| Formula | Space group | Theory | Index of refraction at 589 nm |
|---|---|---|---|
| Mn2(SeO4)(OH)2 | C2/c, No. 15 | ML-r²SCAN+U shifted to the HSE06 gap | 1.80 |
| Rb4CaGe2Se2O13 | Pm | ML-r²SCAN+rVV10 shifted to the HSE06 gap | 1.66 |
| Na2BaNpF8 | I-4m2, No. 119 | ML-r²SCAN shifted to the HSE06 gap | 1.48 |
| Rb6Ge3I8Cl4F6 | P212121, No. 19 | ML-r²SCAN+rVV10 shifted to the HSE06 gap | 1.82 |
| Rb4Ca2Pb2Se3S3 | I213, No. 199 | ML-r²SCAN+rVV10 shifted to the HSE06 gap | 2.42 |
| Sr4Co4Bi2O13 | P21/m | ML-r²SCAN+rVV10 shifted to the HSE06 gap | 2.40 |
| SrCaZn2F8 | P312, No. 149 | ML-r²SCAN shifted to the HSE06 gap | 1.44 |
| K2Se3 | Cmc21, No. 36 | ML-r²SCAN shifted to the HSE06 gap | 2.88 |
| HfSnGe2O7 | C2, No. 5 | ML-r²SCAN shifted to the HSE06 gap | 2.06 |
| BaNi2Sc8O15 | Cmc21, No. 36 | ML-r²SCAN+U shifted to the HSE06 gap | 2.04 |
| CsRbN10O16 | P422, No. 89 | ML-r²SCAN shifted to the HSE06 gap | 1.70 |
| KBiSb2S7 | P21/c | ML-r²SCAN+rVV10 shifted to the HSE06 gap | 3.14 |
| Ge3H10La2N14 | P-1 | ML-r²SCAN+rVV10 shifted to the HSE06 gap | 1.98 |
| (NH4)2TeI6 | Fm-3m, No. 225 | ML-r²SCAN+rVV10 shifted to the HSE06 gap | 3.26 |
| K2UPu2Se6 | C2/m | ML-r²SCAN+rVV10 shifted to the HSE06 gap | 2.56 |
| Rb16CrCu7F48 | R3m, No. 160 | ML-r²SCAN shifted to the HSE06 gap | 1.70 |
| Ac5Pt2O9 | R3m | ML-r²SCAN shifted to the HSE06 gap | 2.35 |
| YPbS2Cl | C2/m, No. 12 | ML-r²SCAN+rVV10 shifted to the HSE06 gap | 2.57 |
| Rb2NpBr5F | Cm, No. 8 | ML-r²SCAN+U shifted to the HSE06 gap | 1.75 |
| Ti4V2O13 | C2/c, No. 15 | ML-r²SCAN+rVV10 shifted to the HSE06 gap | 2.54 |
| Sc4Ge4Te5O5 | R-3, No. 148 | ML-r²SCAN+rVV10 shifted to the HSE06 gap | 4.42 |
| CuAl3O5 | P21/c, No. 14 | ML-r²SCAN shifted to the HSE06 gap | 1.86 |
| GeOS | P-4, No. 81 | ML-r²SCAN shifted to the HSE06 gap | 2.03 |
| Na2TeO3 | C2/m, No. 12 | ML-r²SCAN+rVV10 shifted to the HSE06 gap | 1.88 |
| In3SbO6 | P21/m | ML-r²SCAN+rVV10 shifted to the HSE06 gap | 2.26 |
| Ca2Al2O5 | P-1, No. 2 | ML-r²SCAN shifted to the HSE06 gap | 1.72 |
| Cs2Sc3CdInGeS10 | C2/c, No. 15 | ML-r²SCAN+rVV10 shifted to the HSE06 gap | 2.43 |
| Ca3HgBr6F2 | C2/m, No. 12 | ML-r²SCAN+rVV10 shifted to the HSE06 gap | 1.89 |
| Ba3Mg2Zr5As10O40 | P21/c, No. 14 | ML-r²SCAN shifted to the HSE06 gap | 1.78 |
| CaMgOS | Pnma, No. 62 | ML-r²SCAN shifted to the HSE06 gap | 2.02 |
| ZnMnGa4Se8 | P-4, No. 81 | ML-r²SCAN shifted to the HSE06 gap | 2.75 |
| In2Mo3O12 | C2/c, No. 15 | ML-r²SCAN shifted to the HSE06 gap | 2.10 |